Al$_3$CdS$_2$Se$_3$ (P$\bar{1}$) by ML-r2SCAN+rVV10 → ΔE$_f$ -0.96 eV/atom
S$_2$Ti$_2$V(0001) surface (R$\bar{3}$m) by ML-r2SCAN → work function 4.95 eV
ZrTi2Pd9Au3 (P-1) by ML-r2SCAN → estimated band gap 0.00 eV
CsCuI$_2$ (I$\bar{4}$2d) by ML-r2SCAN+rVV10 → K$_0$ 20.3 GPa
non-crystalline Sb$_{82}$Al$_{18}$ by ML-r2SCAN+rVV10 (remark: a learned potential made the glass) → mass density (ρ) 5.67 g/cm³
H-terminated diamond(100) contacted by Sb by ML-r2SCAN → interface energy 0.66 J m⁻²
Al$_5$Ga$_3$Ni$_{10}$Zn$_6$ (Cm) by ML-r2SCAN → plasma frequency ω$_p$ 5.14 eV
zinc metatitanate (ZnTiO$_3$) (R$\bar{3}$c) by ML-HSE06 → high-frequency dielectric constant 5.42
non-crystalline Lu$_2$O$_3$-Y$_2$O$_3$-Nb$_2$O$_5$-SiO$_2$ (23 mol% SiO$_2$, 19.5 mol% Y$_2$O$_3$ and 11.5 mol% Nb$_2$O$_5$, balance Lu$_2$O$_3$) by ML-r2SCAN with HSE06's shift (remark: a learned potential made the glass; this method failed a lab check) → estimated optical gap E$_{opt}$ from Tauc extrapolation 4.59 eV
Ga$_2$AsSb(001) contacted by ErPt$_2$ by ML-r2SCAN with HSE06 band edges (remark: this method failed a lab check; 4f levels left out) → barrier height Φ$_{Bn}$ -0.02 eV
YAl3C3 (P63/mmc) by ML-r2SCAN → static ε$_r$ 71
In0.0625Ga0.9375Sb/In0.75Al0.1875Ga0.0625As on InAs(110) by ML-HSE06 + spin-orbit coupling (remark: this method failed a lab check) → E$_c$(second layer) - E$_c$(first layer) -0.76 eV